# Approximate values from a learned model (not first-principles results)

1. monoclinic AlMn4Te8 in C2/m: ML-r2SCAN+rVV10 total density of states (TDOS) at E_F 0.330 per eV per atom
2. La2Mg3Zn2GeO10 in Cmcm: ML-r2SCAN+U maximum phonon gap 20 cm⁻¹